Within ML-r2SCAN+rVV10, Pt3Sn(111) on Pt2Si(101) (ThH2 structure) (remark: this method failed a lab check) is found to have an ideal work of separation (W_sep) of 2.70 J/m^2.
A Te substitutional on Br (Te_Br) in copper(I) tetrabromoaluminate (space group Pna2_1, no. 33) was studied in an ML model of the study of a defect (r2SCAN+rVV10, against HSE06's band edges) (remark: further charges may be stable), where its formation energy of the defect with the Fermi level at mid-gap, under growth conditions that favour it equals 1.11 eV.
ScBe2CoPd3I2 (space group I4/mmm) was studied in ML-r2SCAN, where its intrinsic resistivity at 300 K equals 45.2 μΩ cm.
Within ML-r2SCAN+rVV10, K3ThZrGeSe9 (space group P2_1, no. 4) is found to have an electron effective mass m* of 1.10 m₀.